Estimated by a model fitted to DFT

estimated DFT-HSE06 gives a defect pair of a substitutional tellurium dopant and interstitial vanadium in c-elemental silicon (remark: shallow levels aren't counted) a trap depth E_c − E_t (2+/1+) of 0.84 eV. ML-estimated HSE06 predicts that a complex of an Al_Zn substitution and carbon in place of one selenium atom in zinc-blende ZnSe (remark: shallow levels aren't counted) has a charge transition level (0/-1) below the conduction band minimum of 1.84 eV.